Learned estimates of DFT results for real and hypothetical materials (not simulated directly)

compound; symmetry; theory; remark; result
Ta3Mo on amorphous Al2O3; -; ML-r2SCAN; a learned potential made the glass; unrelaxed work of separation 2.92 J/m²
HfTa6Ti6AsRh; P21; ML-r2SCAN; -; phonon-limited resistivity at 300 K 114 μΩ cm
hexagonal LaY₂MgAl₃Ga₂; #187; ML-r2SCAN; -; shear modulus 49 GPa
Bi(0001) on N-ended Ta2N(0001) (ε-Fe2N structure); -; ML-r2SCAN+rVV10; this method failed a lab check; work of separation 0.50 J/m²